{"compound": "In0.625Ga0.375As0.5625P0.4375/In0.5Al0.5As0.1875P0.8125, strained to InP (001)", "method": "ML-HSE06+SOC", "remark": "this method failed a lab check", "valence band lineup (In0.625Ga0.375As0.5625P0.4375 measured from In0.5Al0.5As0.1875P0.8125) [eV]": 0.33}
{"compound": "GaP/GaAs1−xPx (x = 0.5), strained to GaAs (001)", "method": "ML-HSE06+SOC", "remark": "this method failed a lab check", "valence band lineup (GaP measured from GaAs0.5P0.5) [eV]": -0.13}
{"compound": "AlAs1−xPx (x = 0.75)/InxAl1−xP (x = 0.3125), strained to In0.25Ga0.75As (001)", "method": "ML-HSE06+SOC", "remark": "this method failed a lab check", "valence band lineup (AlAs0.25P0.75 measured from In0.3125Al0.6875P) [eV]": 0.02}
{"compound": "In0.25Al0.25Ga0.5As/ZnS0.6875Te0.3125 on GaAs(110)", "method": "ML-HSE06+SOC", "remark": "this method failed a lab check", "valence band lineup (In0.25Al0.25Ga0.5As measured from ZnS0.6875Te0.3125) [eV]": 0.62}
{"compound": "In0.5625Ga0.4375As/In0.875Al0.125P on In0.34Al0.66As(001)", "method": "ML-HSE06+SOC", "remark": "this method failed a lab check", "valence band lineup (In0.5625Ga0.4375As measured from In0.875Al0.125P) [eV]": 0.57}
{"compound": "InxGa1−xAs (x = 0.3125)/AlxGa1−xAs (x = 0.375), strained to AlSb (001)", "method": "ML-HSE06+SOC", "remark": "this method failed a lab check", "valence band lineup (In0.3125Ga0.6875As measured from Al0.375Ga0.625As) [eV]": 0.10}
{"compound": "GaAs0.5625P0.4375/MgS on GaP(001)", "method": "ML-HSE06+SOC", "remark": "this method failed a lab check", "valence band lineup (GaAs0.5625P0.4375 measured from MgS) [eV]": 2.35}
{"compound": "AlxGa1−xAs (x = 0.4375)/ZnSe, strained to GaAs (001)", "method": "ML-HSE06+SOC", "remark": "this method failed a lab check", "valence band lineup (Al0.4375Ga0.5625As measured from ZnSe) [eV]": 0.72}
{"compound": "Si0.40625Ge0.5Sn0.09375/Hg0.3125Zn0.6875S0.75Te0.25 on Si(001)", "method": "ML-HSE06+SOC", "remark": "this method failed a lab check", "valence band lineup (Si0.40625Ge0.5Sn0.09375 measured from Hg0.3125Zn0.6875S0.75Te0.25) [eV]": 0.88}
{"compound": "In0.125Ga0.875As0.5625P0.4375/In0.0625Al0.9375As0.1875P0.8125, strained to GaAs (001)", "method": "ML-HSE06+SOC", "remark": "this method failed a lab check", "valence band lineup (In0.125Ga0.875As0.5625P0.4375 measured from In0.0625Al0.9375As0.1875P0.8125) [eV]": 0.64}
{"compound": "Al0.25Ga0.75As0.375P0.625/GaAs1−xSbx (x = 0.4375), strained to GaAs (001)", "method": "ML-HSE06+SOC", "remark": "this method failed a lab check", "valence band lineup (Al0.25Ga0.75As0.375P0.625 measured from GaAs0.5625Sb0.4375) [eV]": -0.92}
{"compound": "Al0.9375Ga0.0625As0.125Sb0.875/In0.5Ga0.5As0.9375P0.0625 on GaSb(001)", "method": "ML-HSE06+SOC", "remark": "this method failed a lab check", "valence band lineup (Al0.9375Ga0.0625As0.125Sb0.875 measured from In0.5Ga0.5As0.9375P0.0625) [eV]": -0.03}